Estimates, from a fitted model

For each compound: ML-estimated formation enthalpy [eV/atom]; ML-estimated thermal conductivity κ [W/(m K)]; ML-estimated Debye temperature θ_D [kelvins]; ML-estimated α_L [ppm/K]; ML-estimated polycrystalline shear modulus [GPa]
As₂F₁₈Pd₂Zr: -2.35 1.65 220 20.6 10.9
Mg₀.₈₄Ba₀.₁₆O [No. 225]: -3.03 4.99 630 11.8 85
RuSb1.6Sn0.4: -0.22 4.76 280 10.5 62
LuMg₂: -0.09 25.4 270 16.4 26.7
K₃O₁₂V₄: -2.43 1.97 320 21.3 16.2
N₂Sr₃: -0.70 2.41 290 15.6 27.1
CdO₄Se: -1.09 3.83 310 10.6 27.4
AlBa₃FO₄: -3.37 1.53 330 13.5 42.0
Cr₂KO₅P [No. 58]: -2.37 3.65 500 10.8 55
Ge2Hg6O7: -1.00 1.36 190 17.7 20.7
BaCdCl₂H₆O₄: -1.49 1.02 260 20.9 14.0
AlRu₀.₉₆Os₀.₀₄: -0.60 70 480 9.3 109
Pd₃Sn₄: -0.52 27.2 230 14.4 35.8
La₂NiO₆Pd: -2.43 3.06 380 11.2 60
VZnO3: -2.24 4.12 400 3.7 34.9
AlIO: -2.20 4.02 240 17.2 18.8
Sr2GeO4: -2.86 2.61 400 11.3 43.7
Ge₂Yb: -0.61 14.2 260 15.7 37.0
AuCl₄Cs [No. 14]: -1.09 0.68 110 35.5 4.89
FOPr: -4.16 4.90 380 12.6 58
BaIn₃PtTl: -0.53 23.3 180 17.2 25.7
Sr₀.₀₂₉₇Mn₀.₉₆₀₃O: -2.03 5.9 500 12.4 57
O₄Rh₂Sr [No. 227]: -1.65 5.8 380 8.4 56
C₄Ni: 0.32 48.7 770 6.6 111
Ti₃Tm: -0.03 11.8 310 9.5 40.7
Sb5Pb3: -0.06 8.6 160 16.5 18.1
Br₃Co [No. 148]: -0.59 1.26 160 26.7 10.6
Al₂DyNi: -0.64 25.9 390 12.7 58
BiO₃Rh: -1.12 3.80 350 9.0 62
Bi₁₃.₁Sm₀.₉ReO₂₄.₅: -1.44 1.05 230 13.5 29.2
LiBrO3: -0.74 1.43 320 43.2 19.4
orthorhombic Pd₂Sn: -0.60 25.6 220 16.3 30.5